BiKO₃ in R-3, rhombohedral, T/K = 300; ML-r2SCAN meta-GGA; median mean free path of heat-carrying phonons 33.7 nm
HfSeS in C2/m, at 300 K; ML-r2SCAN meta-GGA; median mean free path of heat-carrying phonons 81 nm
CaMg2V2O8 in R-3, at 300 K; ML-r2SCAN meta-GGA; median mean free path of heat-carrying phonons 8.8 nm
Na₃O₂H₂F₄ in P2₁/c, monoclinic, T/K = 300; ML-r2SCAN meta-GGA; median mean free path of heat-carrying phonons 7.4 nm